Estimated by a model fitted to DFT

crystal & functional & remark & work of separation [J/m²] \\
\hline
Pnnm RuAs2(010) covered by Fd-3m LuIr2(110) & estimated r²SCAN+rVV10 & this method failed a lab check: work of separation & 3.03 \\
Pmc21 AlInN2(010) [wurtzite (10-10)] covered by Pna21 ZnGeN2(010) & estimated r²SCAN+rVV10 & - & 2.22 \\
Pm-3m LaMg(111) covered by Pm-3m ScRh3(110) & estimated r²SCAN+rVV10 & - & 3.82 \\
Cmcm Fe3Al2Si4(010) covered by P63/mmc CuS(0001) & estimated r²SCAN+rVV10 & - & 2.48 \\
Pm-3m TbZn(110) on F-43m TiNiSn(110) & estimated r²SCAN+rVV10 & this method failed a lab check: work of separation & 2.76 \\
Pa-3 PdSb2(110) on Fd-3m Si(111) & estimated r²SCAN+rVV10 & this method failed a lab check: work of separation & 2.11 \\
R-3m MgCN2(11-20) covered by P-6m2 LiPd(10-11) & estimated r²SCAN+rVV10 & this method failed a lab check: work of separation & 0.85 \\
R-3m PdCoO2(0001) covered by Fm-3m LaMg3(100) & estimated r²SCAN+rVV10 & - & 4.78 \\
F-43m ZnTe(110) covered by Pm-3m Cu3Au(110) & estimated r²SCAN+rVV10 & this method failed a lab check: work of separation & 1.17 \\
I222 Ag2BaSnS4(100) covered by P-3m1 PdTe2(0001) & estimated r²SCAN+rVV10 & this method failed a lab check: work of separation & 0.39 \\
Fm-3m BaF2(110) covered by Pnnm PtGe2(101) & estimated r²SCAN+rVV10 & this method failed a lab check: work of separation & 0.58 \\
F-43m AlSb(110) covered by I4/mmm WSi2(001) & estimated r²SCAN+rVV10 & this method failed a lab check: work of separation & 1.55 \\
Fm-3m ThN(111) covered by Pm-3m NdZn(100) & estimated r²SCAN+rVV10 & - & 2.45 \\
I222 Ag2BaSnS4(100) covered by P21212 Pd7Se4(010) & estimated r²SCAN+rVV10 & this method failed a lab check: work of separation & 1.05 \\
Cmcm Ta3N5(001) covered by I4/m Zr5Te4(110) & estimated r²SCAN+rVV10 & this method failed a lab check: work of separation & 1.56 \\
Sr(001) on VC(110) (rock salt structure) & estimated r²SCAN+rVV10 & this method has passed no lab check, and failed one on pairs that react & 2.46 \\